Rough figures, taken from calculations and perturbed at random

When the +1 state of the B interstitial in AlAs (F-43m) (zinc-blende) is calculated with approximate r2SCAN, the migration barrier (in all three dimensions) is 0.32 eV.
When Y at a site normally held by Zr directly beside Y at a site normally held by Zr in zircon, ZrSiO4 is calculated with approximate HSE06, the binding energy (positive if they attract) (Fermi level at the host's own trapped electron's level) is 0.14 eV.
When the first-neighbour pair formed by F on the O sublattice and F substituting for O in rhombohedral LaAlO3 (R-3c) is calculated with approximate HSE06, the pair binding energy (F_O(+1) + F_O(+1) → F_O–F_O(+2)) is 0.14 eV.
We ran approximate HSE06 on substitutional Ti on the Hf site in the first coordination shell of Al occupying one Hf site in monoclinic HfO2 and found that its binding energy (positive if they attract) (Al_Hf(-1) + Ti_Hf(-1) → Al_Hf–Ti_Hf(-2)) is -0.45 eV.